Provenance: each value below was estimated by a machine-learned model emulating the named method, and none was calculated or measured. Some random noise has been added.

For the Nb (110)/LiF (110) (rock salt structure) junction incorporating 6.0e14 H atoms per square centimetre (remark: not checked against measurements), the work of separation (relaxed, with the impurity staying on whichever surface gives the lower energy) at the ML-r²SCAN level of theory is about 0.4 J m-2.
Within ML-r²SCAN, the relaxed film-substrate work of separation for the Au (111)/Sr-terminated SrHfO$_{3}$ (101) (orthorhombic perovskite structure) interface after the addition of an amount of F equivalent to 0.18 ML (remark: not checked against measurements) comes to about 0.5 J m-2.
Here the relaxed separation work (lower of the values for leaving the impurity on the film or on the substrate) for Cu (111) in contact with B-terminated ReB$_{2}$ (0001) (rhenium diboride structure) across an interface containing Cl at an areal density of 9.8 nm^-2 (remark: this method has passed no lab check, and failed one on pairs that react) is given by ML-r²SCAN+rVV10 as 1.0 J m-2.
With ML-r²SCAN, the work of separation (relaxed separated slabs minus the joined interface, per unit area, with the impurity on its preferred side) for the Ni (111)/Hf-terminated SrHfO$_{3}$ (010) (orthorhombic perovskite structure) junction incorporating O impurities at 1.0e15 cm⁻² (remark: not checked against measurements) is 0.7 J m-2.
Our ML-r²SCAN estimate of the relaxed work of adhesion for Ce (001) on Ta$_{2}$C (01-12) (anti-CdI2 structure) with F at 4.4 atoms per nm² between them (remark: not checked against measurements) is 2.5 J m-2.
Entry for the Sn (100)/C-terminated WC (0001) (tungsten carbide structure) boundary decorated with S at 12.5 atoms per nm² (remark: this method has passed no lab check, and failed one on pairs that react): ML-r²SCAN+rVV10 relaxed separation energy per unit area = 0.48 J m-2.
At the ML-r²SCAN level, the interfacial work of separation (both surfaces relaxed, impurity retained by the one that binds it more strongly) for V (110) on K-terminated KMgF$_{3}$ (001) (cubic perovskite structure) with N at a coverage of 0.12 ML trapped beneath the film (remark: not checked against measurements) is 0.30 J m-2.
When a layer of Bi (0001) on a substrate of OsB$_{2}$ (110) (ruthenium diboride structure) with 9.0 S atoms per square nanometre sandwiched between them (remark: this method has passed no lab check, and failed one on pairs that react) is treated with ML-r²SCAN+rVV10, the separation energy per unit area (after relaxation, impurity kept on the side that minimizes the energy) is 0.59 J m-2.
With the ML-r²SCAN functional, the relaxed separation work (lower of the values for leaving the impurity on the film or on the substrate) for Nb (110) on Ti$_{2}$N (111) (anti-rutile structure) with 3.1e14 Zr atoms per square centimetre trapped beneath the film (remark: not checked against measurements) works out to about 2.8 J m-2.
The ML-r²SCAN data give the work of adhesion (energy per area to part the interface into relaxed surfaces, leaving the impurity where the energy is lower) for the interface between CuPd (110) and WO$_{2}$ (100) (tugarinovite structure) containing H at 4.5 atoms per nm² (remark: not checked against measurements) as 1.2 J m-2.
Here the relaxed adhesion energy (work per area to split the interface, minimized over which surface keeps the impurity) for CuAu (101) bonded to Ru-terminated RuSi (111) (caesium chloride structure) with 6.8 atoms/nm² of P in between (remark: this method has passed no lab check, and failed one on pairs that react) is given by ML-r²SCAN+rVV10 as 1.4 J m-2.
Within the ML-r²SCAN approximation, the relaxed film-substrate work of separation for W (110) on TaN (110) (rock salt structure) with S at a dose of 1.3e15 cm^-2 between them (remark: not checked against measurements) takes the value about 2.6 J m-2.
For Al-terminated Ta$_{2}$AlC (0001) (211 MAX structure) covered first with 3.8e14 atoms/cm² of F and then with Al$_{3}$Sc (111) (remark: this method has passed no lab check, and failed one on pairs that react), the work of separation expected from ML-r²SCAN+rVV10 is about 1.7 J m-2.
Using ML-r²SCAN, we find that the relaxed separation work for the Ti (0001)/HfC (001) (rock salt structure) interface after the addition of a sheet density of 9.3e14 S atoms per cm² (remark: not checked against measurements) is about 0.8 J m-2.
Turning to the TiAl (101)-on-ZrO2-terminated BaZrO$_{3}$ (001) (cubic perovskite structure) interface carrying a sheet density of 1.3e15 F atoms per cm² (remark: this method failed a lab check: a work of adhesion's change between two substrates), the ML-r²SCAN+rVV10 relaxed separation work (lower of the values for leaving the impurity on the film or on the substrate) amounts to 1.06 J m-2.
The entry for VC (001) (rock salt structure) coated with Sn (100), with P at a coverage of 1.00 ML at the boundary (remark: not checked against measurements) records the ML-r²SCAN relaxed work of adhesion as 0.0 J m-2.
